Estimates for ideal, clean interfaces

P63/mmc Sr(0001) on I4/mmm Th2N2Te(102) by ML-predicted r2SCAN+rVV10 (remark: this method failed a lab check: work of separation) -> interface separation energy 0.8 J/m2
P6/mmm LaCu2(10-11) on R-3m RbSmO2(10-11) by ML-predicted r2SCAN+rVV10 (remark: this method failed a lab check: work of separation) -> interface separation energy 0.9 J/m2